# A fitted model's guesses for real and hypothetical materials

Crystal & Method & Remark & WF_eff [eV] \\
\hline
BeSb on amorphous Al2O3 & ML-r2SCAN & a learned potential made the glass; this method failed a lab check & 3.87 \\